Calculated results with some random noise added

approximate DFT-HSE06 predicts that a La-site vacancy adjacent to a Sr atom occupying a La lattice site in rhombohedral lanthanum aluminate (No. 167) (remark: Sr_La–v_La(0) has rearranged away from the named sites; the host may rearrange around Sr_La–v_La(0)) has a binding energy (positive if they attract) (between neutral defects) of 1.1 eV.

approximate DFT-HSE06 predicts that a Zr atom occupying a Hf lattice site adjacent to an In atom occupying a Hf lattice site in m-hafnium oxide (remark: the host may rearrange around In_Hf(+1)) has a binding energy (positive if they attract) (In_Hf(+1) + Zr_Hf(0) → In_Hf–Zr_Hf(+1)) of 0.07 eV.

approximate DFT-r2SCAN predicts that interstitial Cu (Cu_i) diffusion in bulk 2H-molybdenum disulfide (No. 194) (singly positive) has a migration barrier (within the (0 0 1) plane) of 0.74 eV.

approximate DFT-HSE06 gives an Y atom occupying a Zr lattice site adjacent to a Ga atom occupying a Hf lattice site in monoclinic HZO (No. 7) (an ordered alloy) (remark: Ga_Hf–Y_Zr(-4) can rearrange into a lower defect; some electrons of Ga_Hf–Y_Zr(-4) may be the host's own; the host may rearrange around Ga_Hf–Y_Zr(-4); some electrons of Ga_Hf(-3) may be the host's own; the host may rearrange around Ga_Hf(-3)) a binding energy (positive if they attract) (Fermi level at the conduction band's bottom) of -0.28 eV.

approximate DFT-HSE06 gives Sn on a lattice site adjacent to Sn on a lattice site in cubic carbon (No. 227) (remark: Sn_C–Sn_C(+2) may not be converged) a binding energy (positive if they attract) (Sn_C(0) + Sn_C(0) + 2 h⁺ → Sn_C–Sn_C(+2)) of -1.44 eV.

approximate DFT-HSE06 predicts that interstitial Zn (Zn_i) diffusion in θ-alumina (No. 12) (net charge 0) has a migration barrier (along [0 1 0]) of 0.07 eV.

approximate DFT-HSE06 gives Al on Si's site next to C on Si's site in beta-Si3N4 (P63/m) a transition level above valence band (-2/-3) of 5.17 eV.

approximate DFT-HSE06 gives an interstitial H atom adjacent to an interstitial H atom in zinc-blende gallium phosphide a binding energy (positive if they attract) (H_i(-1) + H_i(+1) → H_i–H_i(0)) of 2.39 eV.

approximate DFT-HSE06 predicts that the N self-interstitial adjacent to a Si atom occupying an Al lattice site in 2H-aluminum nitride has a binding energy (positive if they attract) (between neutral defects) of 4.12 eV.

approximate DFT-HSE06 gives a Hf atom occupying a La lattice site adjacent to a Hf atom occupying a La lattice site in A-lanthanum oxide a binding energy (positive if they attract) (Fermi level at the conduction band's bottom) of 0.19 eV.

approximate DFT-HSE06 predicts that a Si atom occupying an Y lattice site adjacent to a N atom occupying an O lattice site in cubic yttrium oxide has a binding energy (positive if they attract) (N_O(+3) + Si_Y(+1) → N_O–Si_Y(+4)) of 2 eV.

approximate DFT-HSE06 predicts that a Zr-site vacancy in monoclinic zirconia (remark: the host may rearrange around v_Zr(-1); v_Zr can rearrange into a lower defect) has a transition level above valence band (-1/-4) of 2.38 eV.

approximate DFT-HSE06 gives an O atom occupying a P lattice site adjacent to an O atom occupying a P lattice site in zinc-blende indium phosphide a transition level above valence band (+2/0) of 0.54 eV.

approximate DFT-HSE06 predicts that Al on Si's site in α-quartz SiO2 (P3221) has a transition level below conduction band (0/-1) of 5.81 eV.

approximate DFT-HSE06 gives an interstitial O atom adjacent to antisite C on the Si sublattice in 4H-silicon carbide (remark: C_Si–O_i(+3) can rearrange into a lower defect; the host may rearrange around C_Si–O_i(+3); C_Si–O_i can rearrange into a lower defect) a binding energy (positive if they attract) (C_Si(0) + O_i(+1) + 2 h⁺ → C_Si–O_i(+3)) of 2.16 eV.

approximate DFT-HSE06 predicts that an As atom occupying a Si lattice site adjacent to an As atom occupying a Si lattice site in zinc-blende GeSi (an ordered alloy) (remark: As_Si–As_Si can rearrange into a lower defect) has a binding energy (positive if they attract) (between neutral defects) of 0.25 eV.

approximate DFT-HSE06 predicts that an interstitial H atom adjacent to a Ti atom occupying a Hf lattice site in tetragonal hafnium silicate (No. 141) has a binding energy (positive if they attract) (Ti_Hf(-1) + H_i(-1) → Ti_Hf–H_i(-2)) of -0.16 eV.

approximate DFT-r2SCAN predicts that interstitial Li (Li_i) diffusion in orthorhombic disilicon dinitride oxide (No. 36) (singly positive) has a migration barrier (along [0 0 1]) of 0.02 eV.

approximate DFT-HSE06 predicts that Na on Ca's site next to Na on Ca's site in CaF2 (Fm-3m) has a binding energy (positive if they attract) (between neutral defects) of 0.19 eV.

approximate DFT-HSE06 predicts that an interstitial H atom adjacent to an Al atom occupying a Ge lattice site in rutile germanium dioxide has a binding energy (positive if they attract) (Fermi level at the valence band's top) of 0.54 eV.

approximate DFT-HSE06 predicts that antisite Ga on the Zn sublattice adjacent to an Al atom occupying a Zn lattice site in monoclinic IGZO (No. 10) (an ordered alloy) has a binding energy (positive if they attract) (Al_Zn(+1) + Ga_Zn(+1) → Al_Zn–Ga_Zn(+2)) of -0.42 eV.

approximate DFT-HSE06 gives S on As's site next to Si on In's site in CuAu-I ordered InGaAs2 (P-4m2) (an ordered alloy) a binding energy (positive if they attract) (between neutral defects) of -0.93 eV.

approximate DFT-HSE06 gives In on Ga's site next to interstitial Ga in wurtzite GaN (P63mc) (remark: the host may rearrange around In_Ga–Ga_i(-1)) a transition level above valence band (+1/-1) of 3.13 eV.

approximate DFT-HSE06 gives a Sc-site vacancy adjacent to a Si atom occupying a Sc lattice site in cubic scandium oxide (remark: the host may rearrange around Si_Sc–v_Sc(+2); the host may rearrange around v_Sc(+1)) a binding energy (positive if they attract) (Si_Sc(+1) + v_Sc(+1) → Si_Sc–v_Sc(+2)) of 0.88 eV.

approximate DFT-HSE06 gives an interstitial C atom adjacent to B on a lattice site in diamond cubic silicon (No. 227) a binding energy (positive if they attract) (Fermi level at the valence band's top) of 1.99 eV.

approximate DFT-r2SCAN gives vacancy-mediated S diffusion on the As sublattice in zinc-blende aluminum arsenide (No. 216) (doubly negative) a migration barrier (in all three dimensions) of 2.79 eV.

approximate DFT-HSE06 gives the O self-interstitial adjacent to a Ge atom occupying a Ga lattice site in beta-gallium oxide a binding energy (positive if they attract) (between neutral defects) of 1.77 eV.

approximate DFT-HSE06 gives Se on As's site next to Si on Ga's site in zinc-blende GaAs (F-43m) a binding energy (positive if they attract) (Se_As(+1) + Si_Ga(+1) + 2 e⁻ → Se_As–Si_Ga(0)) of -0.09 eV.